formula; functional; remark; formation energy E_f [eV atom⁻¹]
amorphous Ta0.68Bi0.32O2.18; ML-r2SCAN+rVV10; a learned potential made the glass; -2.62
amorphous Te58Bi36Y6 oxide; ML-r2SCAN+rVV10; a learned potential made the glass; -1.34
amorphous In78Sn9Si8W5 oxide; ML-r2SCAN+rVV10; a learned potential made the glass; -1.92
amorphous silicon yttrium oxynitride (Y/(Si+Y) = 0.16, N/(N+O) = 0.39); ML-r2SCAN+rVV10; a learned potential made the glass; -2.29
amorphous silicon boron oxynitride (B/(Si+B) = 0.19, N/(N+O) = 0.1); ML-r2SCAN+rVV10; a learned potential made the glass; -2.66
amorphous Fe0.7Nb0.07Si0.12P0.11; ML-DFT-r2SCAN; a learned potential made the glass; -0.13
amorphous Fe0.44Cu0.17Hf0.13P0.26; ML-DFT-r2SCAN; a learned potential made the glass; -0.28
amorphous In37Ga36W27 oxide; ML-r2SCAN+rVV10; a learned potential made the glass; -2.01
amorphous Cu0.78P0.22; ML-DFT-r2SCAN; a learned potential made the glass; 0.01
amorphous Ge0.27As0.05Sb0.11Se0.57; ML-r2SCAN+rVV10; a learned potential made the glass; -0.15
amorphous Ti0.54B0.46 (2.981 g/cc); ML-r2SCAN+rVV10; a learned potential made the glass; -0.13
amorphous In46Zn44Sn10 oxide; ML-r2SCAN+rVV10; a learned potential made the glass; -1.68
amorphous Y65Al20As15 oxide; ML-r2SCAN+rVV10; a learned potential made the glass; -3.40
amorphous Sn0.67Hf0.18Al0.15O1.925; ML-r2SCAN+rVV10; a learned potential made the glass; -2.28
amorphous Al0.4C0.34N0.26 (2.934 g/cc); ML-r2SCAN+rVV10; a learned potential made the glass; -0.44
amorphous Zr48Co31Ge21 oxide; ML-r2SCAN+rVV10; a learned potential made the glass; -2.79